formula & space group & functional & effective mass (holes) [m₀] \\
\hline
Sn11H14W2O6S & Cmcm, orthorhombic & ML-r2SCAN+rVV10 & 1.89 \\
La10Th3Ti6O33 & P1 & ML-r2SCAN & 5.7 \\
strontium neptunium telluride Sr2Np3Te8 & C2/m, monoclinic & ML-r2SCAN+rVV10 & 2.47 \\
TlBiO2 & C2/c & ML-r2SCAN+rVV10 & 1.27 \\
nickel palladium fluoride Ni2PdF6 & P42/mnm, tetragonal & ML-r2SCAN+U & 4.7 \\
Rb3Al2TlSiRh2O11 & C2/m, monoclinic & ML-r2SCAN & 7.2 \\
Li2Pa2Br7F & C2/m & ML-r2SCAN+rVV10 & 11.7 \\
Pu2UTl3GeTe2S6 & P-1, triclinic & ML-r2SCAN+rVV10 & 3.22 \\
In3AsO4 & P63, hexagonal & ML-r2SCAN & 0.73 \\
Zn3(PO4)2 (zinc orthophosphate) & P-1, triclinic & ML-r2SCAN & 3.3 \\
Cs2Ca4SiAs2 & I4/mmm, tetragonal & ML-r2SCAN & 1.62 \\
Na2Li2FeTcO7 & P-1, triclinic & ML-r2SCAN & 7.5 \\
magnesium gold sulfide MgAu2S2 & P41212, tetragonal & ML-r2SCAN+rVV10 & 0.86 \\
ordered CsBiSe0.5S1.5 & P21, monoclinic & ML-r2SCAN+rVV10 & 1.64 \\
Ce2Np2In2N9 & F222 & ML-r2SCAN & 3.9 \\
CaSi2PdSe2 & P-1, triclinic & ML-r2SCAN & 0.70 \\